Neural-network predictions for real and hypothetical materials (not calculations)

ML-DFT (r2SCAN) predicts that Ca3LaCo8P8 (P4/mmm) has an estimated E_g of 0.00 eV.